Learned estimates of DFT results for possibly hypothetical materials (not simulated directly):

ML-DFT (r2SCAN) predicts that neutral V_Sc in ScAu₈ intermetallic (space group I4/mmm) has a change in total supercell magnetisation on introducing a vacancy of -0.001 Bohr magnetons.